Estimates, from a fitted model

ML-estimated Debye characteristic temperature [K]:
Gd2MgAlB8C4 is 623
manganese nickel arsenide MnNiAs is 295
LaGa2Pt5 intermetallic is 246
POsCrAl (#216) is 398
TaSe1.69O0.31 is 192
NbNiSi is 476
Mo5P1.2B1.8 is 489
manganese arsenide MnAs2 is 352